Estimates, from a fitted model

# ML-estimated Debye θ [kelvin]
Al4Mg2O 476
CCsPdS2Sb 152
Ca0.7Sr0.3Pd3P (I4_1md) 235
Y3Ni5 288
V7Zr3 237
LuNiP2 375
As2Nb3 (R-3m) 364
La0.17Ce0.83 133